| formula | symmetry | functional | fractional change in magnetic moment per fractional change in volume |
|---|---|---|---|
| NiAlO$_4$ | I4$_1$md | ML-r2SCAN+U | 1.80 |
| VCaSi$_2$O$_7$ | C2 | ML-r2SCAN+U | 0.38 |
| VFe15 | Pm-3m | ML-r²SCAN | 0.71 |
| RuMg$_6$N$_5$ | Cmcm | ML-r²SCAN | 0.44 |
| Ru$_4$GeAs$_3$ | Pm | ML-r²SCAN | 4.31 |
| CdCo$_2$La$_2$Si | P4mm | ML-r²SCAN | 1.43 |
| Ge1 Mn1 Rh1 S6 | P4₂nm | ML-r2SCAN+U | 0.93 |
| ScMnCoGe2 | I-4m2 | ML-r²SCAN | 0.92 |
| GaMnCa$_2$Te$_5$ | P2$_1$/m | ML-r2SCAN+rVV10 | 0.23 |
| Ru$_5$MnSc$_6$ | Immm | ML-r²SCAN | 0.59 |
| Cr$_2$MnCuS$_6$ | R3 | ML-r2SCAN+U | 0.62 |
| Cr$_3$C$_2$ (chrome carbide) | Cmcm | ML-r²SCAN | 3.45 |
| PdBi$_2$Cu$_3$Co$_2$Ba$_4$O$_{14}$ | Amm2 | ML-r2SCAN+U | 0.14 |
| Ru$_2$Y | Fd-3m | ML-r²SCAN | 7.39 |
| Ta$_7$FeB$_8$Rh$_2$ | P6/mmm | ML-r²SCAN | 1.63 |
| BaCrAs$_2$O$_8$ | C2/m | ML-r2SCAN+U | 0.24 |
| Ti4Pd3Mn5 | Amm2 | ML-r²SCAN | 1.41 |
| Ir$_{18}$NiCo$_5$Ga$_3$Cr$_3$ | R-3m | ML-r²SCAN | 1.81 |
| Zn$_4$Au$_5$Mn | P4/mmm | ML-r²SCAN | 0.28 |
| In$_5$AgNi$_6$ | Cmmm | ML-r²SCAN | 4.91 |
| MnSO$_4$F | C2/c | ML-r2SCAN+U | 0.11 |
| RuY$_2$Ge$_2$O$_7$ | P-42$_1$m | ML-r2SCAN+U | 0.38 |
| MnCuF$_6$ | R-3 | ML-r2SCAN+U | 0.08 |
| Mn3Ge2O8 | P21/c | ML-r2SCAN+U | 0.15 |